Estimated by a model fitted to DFT

We ran ML-predicted HSE06 on Ti occupying one Al site directly beside the Be_Al substitutional defect in alpha-Al2O3 [R-3c] and found that its energy released by the reaction Be_Al(-1) + Ti_Al(-1) → Be_Al–Ti_Al(-2) is -0.37 eV.
When B on Ge's site next to interstitial Li in rutile GeO2 is calculated with estimated HSE06, the pair binding energy (B_Ge(-1) + Li_i(+1) → B_Ge–Li_i(0)) is 0.99 eV.
When O at a site normally held by C next to an extra Na atom between lattice sites in 4H-SiC is calculated with ML-HSE06, the binding energy (positive if they attract) (Fermi level at the valence band's top) is -0.95 eV.
When substitutional C on the N sublattice next to a N_i interstitial in wurtzite GaN is calculated with surrogate HSE06, the pair binding energy (C_N(-1) + N_i(+1) → C_N–N_i(0)) is 1.38 eV.
When Sc on Hf's site next to interstitial Mn in monoclinic HfO2 is calculated with ML-predicted HSE06, the binding energy with pair and constituents neutral is 3.43 eV.
When a complex of the Fe-on-In substitution and one Cd atom in place of a host In atom at nearest-neighbour separation in zinc-blende InP is calculated with estimated HSE06, the stabilization energy of the pair in Cd_In(-1) + Fe_In(-1) → Cd_In–Fe_In(-2) is -0.31 eV.
When Y occupying one Al site directly beside a single Si atom replacing N in wurtzite AlN is calculated with estimated HSE06, the binding energy associated with Si_N(+2) + Y_Al(0) → Si_N–Y_Al(+2) is 0.85 eV.
When a complex of the C_i defect and one Be atom in place of a host Zr atom at nearest-neighbour separation in HfZrO4 [Pc] (an ordered alloy) is calculated with ML-HSE06, the binding energy (positive if they attract) (between neutral defects) is 6.61 eV.
When In on La's site next to Se on O's site in hexagonal La2O3 [P-3m1] is calculated with ML-HSE06, the fixed-charge binding energy (q = 0) is 0.96 eV.
When Mg on Si's site next to Zr on Si's site in hafnon (HfSiO4) is calculated with ML-predicted HSE06, the E_B (neutral) is 0.48 eV.
When oxygen substituting for germanium paired with an O_i interstitial in germanium is calculated with estimated HSE06, the pair binding energy (O_Ge(+2) + O_i(0) → O_Ge–O_i(+2)) is 0.95 eV.
We ran ML-estimated HSE06 on the B_Si-N_i complex in silicon and found that its binding energy when E_F lies at the conduction band's bottom is 0.31 eV.
When a nearest-neighbor pair of an extra, interstitial N atom and F substituting for Ge in SiGe, ordered as zinc blende (the real alloy is random) is calculated with estimated HSE06, the binding energy (positive if they attract) (Fermi level at the valence band's top) is 1.93 eV.
We ran estimated HSE06 on the Be_Zr-P_Si complex in ZrSiO4 [I41/amd] and found that its neutral complex dissociation energy is 5.54 eV.
When interstitial Be next to interstitial H in hexagonal BN is calculated with ML-predicted HSE06, the complex binding energy for total charge +3 is -1.79 eV.
We ran surrogate HSE06 on the first-neighbour pair formed by the Fe interstitial and an interstitial Na atom in β-Si3N4 and found that its binding energy (positive if they attract) (Fe_i(+1) + Na_i(+1) → Fe_i–Na_i(+2)) is -0.47 eV.